# Learned estimates of DFT results

We ran ML-DFT-r2SCAN on tetragonal Pt$_{2}$Ga$_{5}$ (I4/mmm, tetragonal) and found that its highest plasma frequency is 5.62 eV. When orthorhombic Hf$_{6}$Zn$_{5}$Ga (Cmmm, orthorhombic) is calculated with ML-DFT-r2SCAN, the highest plasma frequency is 3.07 eV. When monoclinic SbAs$_{2}$P (Pm, monoclinic) is calculated with ML-r2SCAN+rVV10, the highest plasma frequency is 1.98 eV. When orthorhombic N$_{2}$Rh$_{3}$Pt$_{3}$ (Pmmm, orthorhombic) is calculated with ML-DFT-r2SCAN, the highest plasma frequency is 5.90 eV. When hexagonal Ti$_{6}$CrSb$_{2}$ (P-62m, hexagonal) is calculated with ML-DFT-r2SCAN, the highest plasma frequency is 2.55 eV. When tetragonal Ca$_{4}$Zn$_{11}$Ag$_{6}$Au (P-4m2, tetragonal) is calculated with ML-DFT-r2SCAN, the highest plasma frequency is 5.89 eV. When orthorhombic ZrPS (Immm, orthorhombic) is calculated with ML-DFT-r2SCAN, the highest plasma frequency is 2.49 eV. We ran ML-DFT-r2SCAN on orthorhombic Y$_{2}$Al$_{3}$Ga$_{5}$ (Ibam, orthorhombic) and found that its highest plasma frequency is 4.67 eV. When trigonal HfCuAu$_{2}$Zn$_{2}$ (P-3m1, trigonal) is calculated with ML-DFT-r2SCAN, the highest plasma frequency is 5.67 eV. We ran ML-DFT-r2SCAN on Cu3ZrS4 (Amm2) and found that its highest plasma frequency is 2.98 eV. When monoclinic CoNi$_{2}$Zn$_{8}$ (C2/m, monoclinic) is calculated with ML-DFT-r2SCAN, the highest plasma frequency is 4.72 eV. When tetragonal Y$_{5}$Te (P4/mmm, tetragonal) is calculated with ML-DFT-r2SCAN, the highest plasma frequency is 2.51 eV. When triclinic Ti$_{10}$FeIr$_{13}$Pd$_{14}$ (P-1, triclinic) is calculated with ML-DFT-r2SCAN, the highest plasma frequency is 3.16 eV. When triclinic Ba$_{2}$Mg$_{42}$Zr$_{3}$Ga$_{2}$Si$_{3}$ (P1, triclinic) is calculated with ML-DFT-r2SCAN, the highest plasma frequency is 2.61 eV. We ran ML-DFT-r2SCAN on Hf4Zn3Al (Pmm2) and found that its highest plasma frequency is 5.46 eV. We ran ML-DFT-r2SCAN on orthorhombic Au$_{2}$Ag (Cmc2$_{1}$, orthorhombic) and found that its highest plasma frequency is 7.97 eV. When trigonal Y$_{3}$Hf$_{2}$TlC$_{2}$Se$_{2}$ (P-3m1, trigonal) is calculated with ML-r2SCAN+rVV10, the highest plasma frequency is 3.47 eV. When tetragonal CrMn$_{6}$ON$_{2}$ (P4/mmm, tetragonal) is calculated with ML-DFT-r2SCAN, the highest plasma frequency is 3.44 eV. When SrMgRh (P4/nmm) is calculated with ML-DFT-r2SCAN, the highest plasma frequency is 4.25 eV. We ran ML-DFT-r2SCAN on Tm3Ni4Zn4 (R3m) and found that its highest plasma frequency is 4.13 eV. When orthorhombic TaZn$_{3}$ (Pmmn, orthorhombic) is calculated with ML-DFT-r2SCAN, the highest plasma frequency is 4.85 eV. When Li2Mg2Nb3Ge (P63mc) is calculated with ML-DFT-r2SCAN, the highest plasma frequency is 3.14 eV. When TmPt3Mg2 (P6/mmm) is calculated with ML-DFT-r2SCAN, the highest plasma frequency is 6.66 eV. We ran ML-r2SCAN+rVV10 on orthorhombic Ba$_{2}$AuS$_{3}$ (Immm, orthorhombic) and found that its highest plasma frequency is 4.61 eV. We ran ML-DFT-r2SCAN on monoclinic Ni$_{4}$Mo$_{3}$Pd$_{26}$W$_{6}$ (C2/m, monoclinic) and found that its highest plasma frequency is 3.10 eV. We ran ML-DFT-r2SCAN on monoclinic AgPd$_{7}$S$_{8}$ (P2/m, monoclinic) and found that its highest plasma frequency is 1.69 eV. We ran ML-DFT-r2SCAN on monoclinic RuGeP$_{6}$ (C2/m, monoclinic) and found that its highest plasma frequency is 1.27 eV. We ran ML-DFT-r2SCAN on hexagonal MgTi$_{10}$NiMoRu (P-62m, hexagonal) and found that its highest plasma frequency is 2.29 eV. When monoclinic Ce$_{8}$AgZr$_{2}$ (C2/m, monoclinic) is calculated with ML-DFT-r2SCAN, the highest plasma frequency is 2.13 eV. When Sn₂Rh₃Er (P6/mmm) is calculated with ML-DFT-r2SCAN, the highest plasma frequency is 7.22 eV. When tetragonal YScAl$_{2}$ (P4/mmm, tetragonal) is calculated with ML-DFT-r2SCAN, the highest plasma frequency is 3.88 eV. We ran ML-DFT-r2SCAN on Zn5Cu3Au2 (C2/m) and found that its highest plasma frequency is 8.39 eV.